Machine-learning estimates, not calculations

{"formula": "tantalum nitride (10-10) [P-6m2] on orthorhombic Sr₃P₄ (110)", "xc": "ML-r²SCAN+rVV10", "remark": "this method failed a lab check: work of separation", "work of separation [J/m²]": 1}